Surrogate-model predictions

At the surrogate r2SCAN+rVV10 level, Fm-3m PtIn2(111) on I4/mmm In(001) shows a work of separation (WoS) of 1.28 J/m^2.
At the surrogate r2SCAN+rVV10 level, a P6₃/mmc Tm(0001)/Im3̄m W(111) junction shows a work of separation (WoS) of 4.01 J/m^2.
According to surrogate r2SCAN+rVV10, Pa-3 PtP2(110) on Pm-3m CsPbF3(110) has a work of separation (WoS) of 0.67 J/m^2.
According to surrogate r2SCAN+rVV10, Pmmn Cu3Al(001) on Pnma BaBr2(001) (remark: this method failed a lab check: work of separation) has a work of separation (WoS) of 0.59 J/m^2.
At the surrogate r2SCAN+rVV10 level, a Pm3̄m MgPd(110)/Pm3̄m LiTl(100) junction shows a work of separation (WoS) of 1.58 J/m^2.
At the surrogate r2SCAN+rVV10 level, P4/nmm PrOBr(001) on F-43m InSb(100) shows a work of separation (WoS) of 0.21 J/m^2.
At the surrogate r2SCAN+rVV10 level, I4/mmm K2MgH4(001) on Fd-3m Si(100) shows a work of separation (WoS) of 1.12 J/m^2.
At the surrogate r2SCAN+rVV10 level, Fd-3m Ti2C(111) on Pnma PtSi(100) shows a work of separation (WoS) of 4.56 J/m^2.
At the surrogate r2SCAN+rVV10 level, a Pm3̄m LaPb₃(100)/C2/c BiVO₄(010) junction (remark: this method failed a lab check: work of separation) shows a work of separation (WoS) of 1.55 J/m^2.
At the surrogate r2SCAN+rVV10 level, a P3̄m1 CaCd₂As₂(0001)/P6₃/mmc BN(0001) junction shows a work of separation (WoS) of 0.35 J/m^2.
At the surrogate r2SCAN+rVV10 level, a Cmcm ZrSi₂(021)/P6/mmm YB₂(112̄0) junction shows a work of separation (WoS) of 2.66 J/m^2.
According to surrogate r2SCAN+rVV10, a Pnma HfSi(001)/Pm3̄m LaMg(110) junction has a work of separation (WoS) of 2.2 J/m^2.
At the surrogate r2SCAN+rVV10 level, Fm-3m NdSb(100) on Fd-3m C(110) (remark: this method failed a lab check: work of separation) shows a work of separation (WoS) of 2.33 J/m^2.
At the surrogate r2SCAN+rVV10 level, an Im3̄m Mo(110)/Pnnm FeAs₂(010) junction (remark: this method failed a lab check: work of separation) shows a work of separation (WoS) of 3.4 J/m^2.
According to surrogate r2SCAN+rVV10, a Cmc2₁ MoP₂(010)/P6₃/mmc Co(0001) junction has a work of separation (WoS) of 2.75 J/m^2.
According to surrogate r2SCAN+rVV10, a P6₃/mmc Re(101̄1)/P6₃/mmc La(0001) junction has a work of separation (WoS) of 3.41 J/m^2.